Output of a DFT surrogate for known or invented materials:

Compound	Symmetry	System	Method	Remark	Result
zirconium tungsten silicide Zr₂W₃Si₃	P2₁/m, #11	-	ML-r²SCAN	-	predicted band gap 0.00 eV
lithium rhenium nitride Li₅ReN₄	Pmmn, #59	temperature: 300	ML-r²SCAN	-	mean lattice thermal conductivity with one isotope of each element at 300 K by the Boltzmann equation in r2SCAN 8.0 W/(m K)
interface between CoAl (110) and SrSnO₃ (001)	-	-	ML-r2SCAN+rVV10 with HSE06 band edges	-	electron barrier 0.04 eV
MgGd₂Si₃O₁₀	P2₁/m, #11	interstitial H atom (Hᵢ), in the growth that favours it most	ML-r2SCAN with HSE06 band edges	further charges may be stable	formation energy with Fermi level in mid gap 1.33 eV